Estimated by a model fitted to DFT

Compound; System; Functional; Result
Ge; migration of the Mn interstitial, charge state +1; ML-predicted DFT-r2SCAN; migration barrier 0.38 eV
gallium arsenide (GaAs); Li at an interstitial site complexed with a Te-for-As substitution; estimated DFT-HSE06; binding energy (positive if they attract) (between neutral defects) -0.34 eV